Crystal & Space group & Case & Functional & Result \\
\hline
O2CoY5 & Amm2 & - & ML-r²SCAN & g(EF) 0.50 per eV per atom \\
intermetallic Zr₂CrRh & P4/mmm, no. 123 & - & ML-r²SCAN & λ at the reflectance dip 436 nm \\
Nb₂Sc₇B₆O₆ & P6̄m2, no. 187 & - & ML-r²SCAN & longitudinal sound velocity 9.1 km s⁻¹ \\
ScRa₂SbO₆ & Fm3̄m, no. 225 & - & ML-r²SCAN & sub-bandgap reflectance 0.12 \\
magnesium cadmium sulfide MgCdS₂ & I4̄2d, no. 122 & for T = 300 K & ML-r2SCAN+rVV10 & lattice heat diffusivity 5 mm²/s \\
MnTi(SO4)3 & R3c & - & ML-r2SCAN+U & arithmetic mean of the phonon frequencies 506 cm-1 \\
strontium cerium thorium phosphide Sr₃CeTh₂P₆ & C2/m, no. 12 & - & ML-r2SCAN+rVV10 & predicted smallest valence-to-conduction band separation at the same k-point 0.8 eV \\
intermetallic CaYPtMg & P2/m, no. 10 & - & ML-r²SCAN & real part of the dielectric function at 633 nm -7 \\